single-layer WSi2N4 on an Ag (111) electrode
functional: ML-r2SCAN+rVV10
rigid work of separation: 0.45 J m⁻²

single-layer HfS2 on an In (101) electrode
functional: ML-r2SCAN+rVV10
rigid work of separation: 0.50 J m⁻²

single-layer GaSe on a Ta2Se electrode
functional: ML-r2SCAN+rVV10
rigid work of separation: 0.28 J m⁻²

single-layer α-In2Se3 (tetrahedral In down) on a RuO2 (110) electrode
functional: ML-r2SCAN+rVV10
rigid work of separation: 0.40 J m⁻²